HfNb₆ScY₁₀Zn₆ (I4/mmm) / ML-r2SCAN meta-GGA / (ρλ)_max (worst transport axis) 41.3 ×10⁻¹⁶ Ω m²
Sr2RhAl3 (P63/mmc) / ML-r2SCAN meta-GGA / (ρλ)_max (worst transport axis) 23.0 ×10⁻¹⁶ Ω m²
Au₂HfPd₆ (C2/m) / ML-r2SCAN meta-GGA / (ρλ)_max (worst transport axis) 21.7 ×10⁻¹⁶ Ω m²
Al₆BaCa₂ (P6/mmm) / ML-r2SCAN meta-GGA / (ρλ)_max (worst transport axis) 27.2 ×10⁻¹⁶ Ω m²
Mg₃V₈ (C2/m) / ML-r2SCAN meta-GGA / (ρλ)_max (worst transport axis) 58 ×10⁻¹⁶ Ω m²
Sc₃Se₂W (Immm) / ML-r2SCAN meta-GGA / (ρλ)_max (worst transport axis) 42.2 ×10⁻¹⁶ Ω m²
YCuZn3 (Cmcm) / ML-r2SCAN meta-GGA / (ρλ)_max (worst transport axis) 14.4 ×10⁻¹⁶ Ω m²
Ag₂In₇Ni₄ (C2/m) / ML-r2SCAN meta-GGA / (ρλ)_max (worst transport axis) 21.5 ×10⁻¹⁶ Ω m²
Ag2Au6Zn3 (C2/m) / ML-r2SCAN meta-GGA / (ρλ)_max (worst transport axis) 13.1 ×10⁻¹⁶ Ω m²
AsRh₄Sn₆Y₁₀ (Cmcm) / ML-r2SCAN meta-GGA / (ρλ)_max (worst transport axis) 80 ×10⁻¹⁶ Ω m²
CaRh2Sn2 (P4/nmm) / ML-r2SCAN meta-GGA / (ρλ)_max (worst transport axis) 40.5 ×10⁻¹⁶ Ω m²
SbTeY₂ (P4/mmm) / ML-r2SCAN+rVV10 / (ρλ)_max (worst transport axis) 21.1 ×10⁻¹⁶ Ω m²
ordered Mg₄Zr₀.₇₅Ti₀.₂₅Si₃ (P3̄m1) / ML-r2SCAN meta-GGA / (ρλ)_max (worst transport axis) 156 ×10⁻¹⁶ Ω m²
Pt₆SSe₂Ta₆ (Cm) / ML-r2SCAN meta-GGA / (ρλ)_max (worst transport axis) 78 ×10⁻¹⁶ Ω m²
Sc₂Se₄Y (Cmcm) / ML-r2SCAN meta-GGA / (ρλ)_max (worst transport axis) 95 ×10⁻¹⁶ Ω m²
N7Zr5 (Cm) / ML-r2SCAN meta-GGA / (ρλ)_max (worst transport axis) 96 ×10⁻¹⁶ Ω m²
As₃Mn₅S₃Te₃ (C2/m) / ML-r2SCAN meta-GGA / (ρλ)_max (worst transport axis) 60 ×10⁻¹⁶ Ω m²
CoLa₅Sn₉Zr₂ (P4/nbm) / ML-r2SCAN meta-GGA / (ρλ)_max (worst transport axis) 81 ×10⁻¹⁶ Ω m²
FeHf₅Ru₄ (P4/mmm) / ML-r2SCAN meta-GGA / (ρλ)_max (worst transport axis) 34.3 ×10⁻¹⁶ Ω m²
Ba₂O₄Tm (I4/mmm) / ML-r2SCAN meta-GGA / (ρλ)_max (worst transport axis) 93 ×10⁻¹⁶ Ω m²
Co₄InTi₃ (P4/mmm) / ML-r2SCAN meta-GGA / (ρλ)_max (worst transport axis) 26.3 ×10⁻¹⁶ Ω m²
La6Ag6Sb3Pd25Ru2 (P4/nmm) / ML-r2SCAN meta-GGA / (ρλ)_max (worst transport axis) 66 ×10⁻¹⁶ Ω m²
Ag₂Ga₈Zn₃ (P2/m) / ML-r2SCAN meta-GGA / (ρλ)_max (worst transport axis) 15.0 ×10⁻¹⁶ Ω m²
Ta2Mg9Cu (Pmm2) / ML-r2SCAN meta-GGA / (ρλ)_max (worst transport axis) 38.3 ×10⁻¹⁶ Ω m²
Ba₂NPtSb (P4/mmm) / ML-r2SCAN+rVV10 / (ρλ)_max (worst transport axis) 278 ×10⁻¹⁶ Ω m²
Ga₁₀La₃Nb₁₄RhZn₂ (C2) / ML-r2SCAN meta-GGA / (ρλ)_max (worst transport axis) 40.9 ×10⁻¹⁶ Ω m²
WRu2Ni9 (P4/mmm) / ML-r2SCAN meta-GGA / (ρλ)_max (worst transport axis) 22.5 ×10⁻¹⁶ Ω m²
FeNi₃ScSi₂ (Pnnm) / ML-r2SCAN meta-GGA / (ρλ)_max (worst transport axis) 46.0 ×10⁻¹⁶ Ω m²
AsB₂Ta₄Zn (I4/mmm) / ML-r2SCAN meta-GGA / (ρλ)_max (worst transport axis) 31.0 ×10⁻¹⁶ Ω m²
Ca5Pd2Ni2 (Cmce) / ML-r2SCAN meta-GGA / (ρλ)_max (worst transport axis) 39.8 ×10⁻¹⁶ Ω m²
Ag₃ScZn₇ (P3m1) / ML-r2SCAN meta-GGA / (ρλ)_max (worst transport axis) 17.4 ×10⁻¹⁶ Ω m²
Mo₅TaTi₆ (Cmmm) / ML-r2SCAN meta-GGA / (ρλ)_max (worst transport axis) 8.4 ×10⁻¹⁶ Ω m²